Approximate values from a learned model for materials that may not exist

the SrGd6LuCr9CuS39 (100) surface [#15] was studied in ML-r2SCAN+rVV10, where its ionization potential (IP) equals 5.52 eV.
Within ML-r2SCAN+rVV10 with HSE06 band edges, the sinoite-structured disilicon dinitride oxide (110)/iridium (111) interface is found to have a Schottky barrier Φn of 4.56 eV.
K2Hf2Cr4As2S13 [P212121] was studied in ML-HSE06, where its estimated Eg equals 2.04 eV.
B12H6O4Te2 [#14] was studied in ML-r2SCAN+rVV10, where its mh equals 2.00 m0.
Within ML-r2SCAN+rVV10, quasi-harmonic to first order, NbNi3Bi2O9 [#1] is found to have an average linear CTE at room temperature (r2SCAN) of 7.8 ×10⁻⁶ K⁻¹.
Within ML-r2SCAN, PaTa2Bi5Ir2Rh [I4/mcm] is found to have an incompressibility of 86 GPa.
Within ML-r2SCANh, BaCrO2Cl [#63] is found to have an ε∞ of 3.41.
Within ML-r2SCAN, the barium tungstate (001) surface [#60] is found to have a surface energy σ of 0.39 J/m2.